Crystal; Symmetry; Theory; Result
V2EuO6(111) surface; Pnma, #62; ML-r²SCAN; mean in-plane tensile surface stress 0.8 N/m
Zn3Cu2Ba2; C2/m, #12; ML-r²SCAN; mean imaginary dielectric constant ε₂ due to interband transitions at wavelengths of 800 to 2500 nm 36
SrHg(111) [Pm-3m]/NbC(100) [Fm-3m] interface; -; ML-r2SCAN+rVV10; junction contact potential -0.8 eV
SrCa2OHF5; P3m1, #156; ML-r²SCAN; double refraction 0.02